Estimates, from a fitted model

# ML-estimated mean atomic volume [Å³]; ML-estimated formation enthalpy [eV/atom]
Co₂MnIn is 13.56 -0.10
VCoH₄BrO₃ is 11.17 -1.25
TeMoS₅ is 23.8 -0.33
K3NbH2O6 is 15.03 -2.01
AlVO₃ is 9.27 -3.00
Si₂SnC₂Se₃N₄ is 21.9 -0.17
Ni₅S₄Br₂O₁₂ is 14.02 -1.24
Fe₂W₃O₈ is 11.21 -1.85
monoclinic NiH₂SCO₃F [P2₁/c] is 11.06 -1.20
monoclinic MnKBr₃ [C2/m] is 30.1 -1.57
RbGaO₂ is 16.41 -2.14
PrPCuO is 16.15 -1.95
Ag₄(HfSe₅)₃ is 23.7 -0.69
ZnWF₆ is 13.52 -2.60
RbMoBrO3 is 20.7 -1.97
Cu₅V₂P₆O₂₄ is 11.46 -2.05